Estimates, from a fitted model

For each compound: ML-estimated electrical resistivity [μΩ cm]; ML-estimated modulus of compression [GPa]
Ir4Sn13Ce3: 90 100
Ti2Te2As: 153 41
CaCr2As2: 51 66
Zr3Cr6Fe14Ge6C6: 165 190
Ru2KAs2: 80 44